Estimates, from a fitted model

For each compound: ML-estimated volume per atom [Å^3]; ML-estimated microhardness [GPa]; ML-estimated enthalpy of formation [eV/atom]; ML-estimated volume modulus [GPa]; ML-estimated Debye temperature θ_D [K]
RbCdAlS<sub>3</sub> 26.3 1.64 -1.3 29.3 219
VSiRu 13.31 9.1 -0.59 223 411
Nd2CuS2Se2O14 (P-1) 13.81 3.92 -2.0 48.6 333
VH<sub>8</sub>Cs<sub>0.01</sub>N<sub>1.99</sub>F<sub>5</sub> 8.41 2.02 -1.5 27.1 409
Ag<sub>2</sub>H<sub>12</sub>C<sub>3</sub>Se<sub>3</sub>Br<sub>2</sub>As<sub>6</sub> 16.52 1.33 -0.08 15.7 178
CrSrKF<sub>6</sub> 15.05 2.79 -3.5 46.2 342
Tb2Cd 27.9 1.29 -0.29 51 188
Ru<sub>4</sub>ErNb<sub>4</sub> 16.73 5.6 -0.32 206 322
BP<sub>2</sub>AuF<sub>12</sub> 14.80 2.27 -2.5 10.6 169
CaSiPbO<sub>4</sub> 14.28 4.93 -2.7 74 361
Mo<sub>3</sub>InO 14.58 7.2 -0.44 213 336
SnBe<sub>2</sub>Se<sub>4</sub> 22.1 3.16 -0.68 45.9 275
NaBiBr4O12 15.45 2.14 -0.33 29.2 234
Cr<sub>1.6</sub>Ga<sub>0.4</sub>O<sub>3</sub> 9.83 20.0 -2.4 224 657
C<sub>8</sub>H<sub>8</sub>NO<sub>3</sub>W 10.40 1.84 -0.25 15.5 270
GaFeCa<sub>2</sub>PO<sub>3</sub> 13.74 6.6 -2.3 103 426